Surrogate-model predictions

* YNi2(111) deposited on Cu3Al(001): estimated r2SCAN+rVV10 work of separation 3.27 J/m²